ML-DFT-r2SCAN gives TiNbZn2Cu4O8 [P1] a phonon free energy Fph(1000 K) of -274 meV per atom.

ML-DFT-r2SCAN predicts that trigonal Ti₄Ga₂CO [P-3m1] has an energy of formation including the spin-orbit interaction of -1.23 eV atom⁻¹.

ML-r²SCAN+rVV10 gives a film of cubic ScNiBi(110) on hexagonal ZnO(10-10) a minimum distance across the interface d_min of 1.98 Å.

ML-r²SCAN+rVV10 predicts that Na2SiAs2 [Ibam] has a constant-volume specific heat (Cv, 298 K) of 0.508 J g⁻¹ K⁻¹.

ML-DFT-HSE06 predicts that tetragonal Y₂Zn₂O₃Se₂ [I-4m2] has an estimated Eg^dir of 2.98 eV.

ML-DFT-r2SCAN predicts that hexagonal Ba₂Y₂P₆Rh₇ [P-6m2] has a Pugh ratio (K/G) of 2.36.

ML-DFT-r2SCAN predicts that Ca2Pt4Nb3As [P-4m2] has an absorptive part of the interband relative permittivity at 3 eV of 14.4.

ML-DFT-r2SCAN predicts that monoclinic ZrP₂O₇ [P2₁/c] (evaluated at temperature T = 300 K) has an isochoric volumetric heat capacity of 1.81 MJ/(m³ K).

ML-DFT-r2SCAN gives tetragonal Hf₅Au₃ [P4/mmm] a 450 nm reflectance of 50.9 %.

ML-DFT-r2SCAN predicts that MgSn2Pt2O9 [Cmcm] (at 300 K) has a frequency ω at which the normalized cumulative κL reaches 50% of 77.7 cm⁻¹.

ML-r²SCAN+U gives Na3Cr(VO4)2 [C2/m] a separation of the two highest valence bands in the VBM spin channel of 0.097 eV.

ML-DFT-r2SCAN gives hexagonal Y₂MgZn₂Ag₄Pd₂ [P6₃/mmc] a solar absorptance αs (opaque) of 28.5 %.